Output of a DFT surrogate for possibly hypothetical materials (not first-principles results).

Within ML-r²SCAN, PbIn8AlO16 (P-1, triclinic) (remark: without LO-TO splitting) is found to have an ω_max(Γ) of 665 cm-1.

GaMn3O6 (P6mm, hexagonal) was studied in ML-r2SCAN+U (remark: without LO-TO splitting), where its ω_max(Γ) equals 737 cm-1.

YTi7 (Cm, monoclinic) was studied in ML-r²SCAN (remark: without LO-TO splitting), where its ω_max(Γ) equals 261 cm-1.

Within ML-r2SCAN+U, Sc2Cu2O5 (Pna2_1, orthorhombic) (remark: without LO-TO splitting) is found to have an ω_max(Γ) of 672 cm-1.

Na2Sr2MoO6 (C2/m) was studied in ML-r²SCAN (remark: without LO-TO splitting), where its ω_max(Γ) equals 720 cm-1.

CuSc (R3m, rhombohedral) was studied in ML-r²SCAN (remark: without LO-TO splitting), where its ω_max(Γ) equals 233 cm-1.

Within ML-r²SCAN, HfCu3 (P63/mmc) (remark: without LO-TO splitting) is found to have an ω_max(Γ) of 233 cm-1.

Within ML-r2SCAN+U, NaMo2P4O14 (P1, triclinic) (remark: without LO-TO splitting) is found to have an ω_max(Γ) of 1249 cm-1.

Within ML-r²SCAN, FeB7F24 (P4/nmm, tetragonal) (remark: without LO-TO splitting) is found to have an ω_max(Γ) of 1359 cm-1.

Within ML-r2SCAN+rVV10, BiCu2Cs4As (Amm2, orthorhombic) (remark: without LO-TO splitting) is found to have an ω_max(Γ) of 262 cm-1.

TaZrLaSrO4Br2 (Pc, monoclinic) was studied in ML-HSE (remark: without LO-TO splitting), where its ω_max(Γ) equals 692 cm-1.

Within ML-r²SCAN, HgCu3Sr2Ba2O8 (C2/c, monoclinic) (remark: without LO-TO splitting) is found to have an ω_max(Γ) of 623 cm-1.

Within ML-r²SCAN, TaLuPb2O6 (R3, rhombohedral) (remark: without LO-TO splitting) is found to have an ω_max(Γ) of 811 cm-1.

Within ML-r2SCAN+U, Bi2Cu6V4O13 (P-3, trigonal) (remark: without LO-TO splitting) is found to have an ω_max(Γ) of 794 cm-1.

Within ML-r²SCAN, TaGa10NiMoPd (C2/m) (remark: without LO-TO splitting) is found to have an ω_max(Γ) of 286 cm-1.

Within ML-r²SCAN, Na3GaH2P2O9 (C2/m, monoclinic) (remark: without LO-TO splitting) is found to have an ω_max(Γ) of 3274 cm-1.

GaBiTeO6 (P321, trigonal) was studied in ML-r²SCAN (remark: without LO-TO splitting), where its ω_max(Γ) equals 727 cm-1.

Within ML-r²SCAN, Ag2K2GeSe4 (Fddd, orthorhombic) (remark: without LO-TO splitting) is found to have an ω_max(Γ) of 282 cm-1.

Within ML-r²SCAN, CaAgSb (Pnma, orthorhombic) (remark: without LO-TO splitting) is found to have an ω_max(Γ) of 201 cm-1.

La2Br5 (P2_1/m, monoclinic) was studied in ML-r2SCAN+rVV10 (remark: without LO-TO splitting), where its ω_max(Γ) equals 178 cm-1.

Within ML-r2SCAN+U, CrCuO4 (P2_1/m, monoclinic) (remark: without LO-TO splitting) is found to have an ω_max(Γ) of 977 cm-1.

Sr6C8S24F7 (R3, rhombohedral) was studied in ML-r2SCAN+U (remark: without LO-TO splitting), where its ω_max(Γ) equals 1098 cm-1.

Ca3Fr4Cl10 (I4/mmm, tetragonal) was studied in ML-r2SCAN+rVV10 (remark: without LO-TO splitting), where its ω_max(Γ) equals 289 cm-1.

Within ML-r²SCAN, LiSrH3 (Pm-3m) (remark: without LO-TO splitting) is found to have an ω_max(Γ) of 1084 cm-1.